Neural-network predictions for known or invented materials (not simulated directly):

silicon titanium scandium oxynitride glass (Si0.87Ti0.08Sc0.05O1.693N0.188) by ML-HSE06 hybrid DFT (remark: a learned potential made the glass) → estimated Eg (with band tails) 3.91 eV
Co0.74B0.13C0.13 glass by ML-r2SCAN meta-GGA (remark: a learned potential made the glass) → density ρ 8.21 g/cm³